Surrogate-model predictions

R-3m RbNdO2(10-14) on Fm-3m KF(100) | ML-predicted r2SCAN+rVV10 | W_sep 0.7 J/m²
LuS(100) covered by Pd3B(001) | ML-predicted r2SCAN+rVV10 | W_sep 2.4 J/m²
β-Co(100) covered by tetragonal YSi2(001) | ML-predicted r2SCAN+rVV10 | W_sep 3.8 J/m²
LaBO3(100) covered by Bi2GeO5(110) | ML-predicted r2SCAN+rVV10 | W_sep 1 J/m²
BaS3(001) covered by NbAs(001) | ML-predicted r2SCAN+rVV10 (remark: this method failed a lab check: work of separation) | W_sep 3.1 J/m²
Ni(001)/CrB-structured YSi(111) | ML-predicted r2SCAN+rVV10 (remark: this method has passed no lab check, and failed one on pairs that react) | W_sep 3.6 J/m²
Rh(110) covered by VB2(10-11) | ML-predicted r2SCAN+rVV10 | W_sep 4.4 J/m²
PbS(100) covered by 4H SiC(10-10) | ML-predicted r2SCAN+rVV10 | W_sep 1.8 J/m²
RbHoSe2(11-20) covered by hexagonal Co(10-10) | ML-predicted r2SCAN+rVV10 (remark: this method failed a lab check: work of separation) | W_sep 1.4 J/m²
AgCuS(010) covered by Zn2SnO4(010) [spinel (110)] | ML-predicted r2SCAN+rVV10 | W_sep 1 J/m²
MgRh2O4(100) covered by SrF2(110) | ML-predicted r2SCAN+rVV10 | W_sep 1.1 J/m²
Cu2CdSiTe4(001) covered by Mg(0001) | ML-predicted r2SCAN+rVV10 (remark: this method failed a lab check: work of separation) | W_sep 0.7 J/m²
Pm-3m ThRh3(100) on P63/mmc Tc(0001) | ML-predicted r2SCAN+rVV10 | W_sep 4.8 J/m²
α-W(111) covered by NbSe2(0001) | ML-predicted r2SCAN+rVV10 | W_sep 2.3 J/m²
FeSi(100) covered by TiGa3(001) | ML-predicted r2SCAN+rVV10 (remark: this method failed a lab check: work of separation) | W_sep 3.7 J/m²
LiPd(10-10) covered by CuS(0001) | ML-predicted r2SCAN+rVV10 | W_sep 2 J/m²